Machine-learning estimates, not calculations

Formula; Symmetry; Case; Theory; Result
monoclinic HfO2; P21/c; Be on Hf's site next to a vacancy of O; estimated HSE06; neutral complex dissociation energy 7.14 eV
4H-SiC; -; Cl on the C site paired with Sn substituting for Si; estimated HSE06; neutral complex dissociation energy 0.36 eV
Al2O3; C2/m; vacancy-assisted Lu on Al sites (with V_Al), q = -3, θ-phase; ML-r2SCAN; migration enthalpy 2.78 eV